Values estimated by a neural network for materials that may not exist (not calculations).

- FeCuO₃ [R3̄], native O interstitial: ML-DD-RSH-CAM (remark: further charges may be stable) (+1/0) donor level above the valence band 0.96 eV
- PdCoO₂/Ga₂AsSb (110) interface: ML-r2SCAN interfacial energy γ -1.79 J m-2
- crystalline TaIr on amorphous HfO2: ML-r2SCAN (remark: a learned potential made the glass) work per unit area to separate the interface without relaxation 3.76 J m-2
- TeIn2Se4 [Cmmm]: ML-HSE06 high-frequency dielectric constant 8.8
- Zr₁₅La₅C₂N₃ [Cm]: ML-r2SCAN average linear thermal expansion coefficient at 300 K 7.2 ×10⁻⁶ K⁻¹
- cubic BeS (111)B contacted by cubic SrHg (110): ML-r²SCAN+rVV10 with HSE06 band edges (remark: this method failed a lab check) Schottky barrier height for electrons 1.15 eV
- YHf2P3 [P-3m1], (0001) surface: ML-r²SCAN+rVV10 surface energy per unit area 2.24 J m-2
- amorphous (HfO₂)₀.₉₈(Sc₂O₃)₀.₀₂: ML-r2SCAN (remark: a learned potential made the glass) static dielectric constant ε0 19.3
- Sb (0001) deposited on HfSiO₄ (100): ML-r²SCAN+rVV10 with HSE06 band edges Schottky barrier height for electrons 2.67 eV
- AlPdF₅ [C2/c]: ML-HSE06 high-frequency dielectric constant 2.36
- BaBeI4 [Pnma]: ML-r²SCAN+rVV10 valence-band hole effective mass 1.49 m_e
- TiCoCl₆ [P1̄], at 300 K: ML-r²SCAN+U lattice thermal conductivity κ_pure of isotopically pure material 1.90 W/mK
- Ag₆Cu₅Pt [Immm]: ML-r2SCAN estimated band-gap energy 0.00 eV
- Tl (0001) deposited on Ta₂O₅ (110): ML-r²SCAN+rVV10 with HSE06 band edges Schottky barrier height for electrons 1.62 eV
- In₄Mg₇Sr₃ (100) surface [C2/m]: ML-r2SCAN workfunction 2.96 eV
- Ga₃Er₅ [R3̄c]: ML-r2SCAN ΔHf -0.56 eV per atom
- SnFeIO₆ [P4₂nm]: ML-r²SCAN+U and HSE06 static relative permittivity 16.7
- silicon(IV) oxide [C2/c], Al incorporated on the Si sublattice, in the growth that favours it most: ML-r²SCAN with HSE06 band edges (remark: further charges may be stable) defect formation energy at mid-gap 0.29 eV
- cadmium aluminum sulfide [Fddd], S vacancy: ML-HSE06 (remark: further charges may be stable) (0/−1) acceptor level above the valence band 3.47 eV
- Al₃CuPd₂Y₃ [P6̄2m]: ML-r2SCAN K0 97 GPa
- ZrPt2Ag [I-4m2]: ML-r2SCAN ΔHf -0.78 eV per atom
- orthorhombic CaZrO₃ (010) contacted by cubic Ca (110), coincidence cell 2: ML-r²SCAN+rVV10 with HSE06 band edges (remark: this method failed a lab check) Schottky barrier height for electrons 0.59 eV
- ML Bi₂Te₃/Ni (111) interface: ML-r²SCAN+rVV10 with HSE06 band edges (remark: this method failed a lab check) Schottky barrier height for electrons -0.73 eV
- AgNbO₃/BiAl₀.₂₅Sc₀.₇₅O₃ interface, coherently strained to (001)-oriented SrZrO₃: an ML model of a dielectric-dependent hybrid with spin–orbit coupling (remark: this method failed a lab check) CBM of the second layer relative to the first layer 0.95 eV
- crystalline Zn on amorphous Al₂O₃: ML-r2SCAN (remark: a learned potential made the glass; this method failed a lab check) WF_eff 4.03 eV
- GaAsSb (Sb fraction 0.4375)/In₀.₃₇₅Al₀.₅Ga₀.₁₂₅As interface, coherently strained to (001)-oriented InP: ML-HSE06 with spin–orbit coupling (remark: this method failed a lab check) VBM of the first layer relative to the second layer 0.60 eV
- amorphous Nb63Si28Al9 oxide: ML-r²SCAN+rVV10 (remark: a learned potential made the glass) density ρ 3.53 g/cc
- AlScYLaO₆ (110) surface [Pc], from the bulk band edges: ML-r2SCAN ionization potential 5.92 eV
- Ag2MnAsS4 [P1], neutral Ag vacancy, Ag-rich: ML-r²SCAN+rVV10 defect formation enthalpy ΔHf 0.79 eV
- Ni₂Cu₄Ti₃O₁₂ [Imma], at 300 K: ML-r2SCAN lattice thermal conductivity κ_pure of isotopically pure material 4.9 W/mK
- B₆PoO₁₂ [R3̄], neutral O vacancy, O-rich: ML-r2SCAN defect formation enthalpy ΔHf 1.74 eV
- Cu₂Ti₈LuLiO₁₉ [R3]: ML-HSE06 estimated band-gap energy 2.36 eV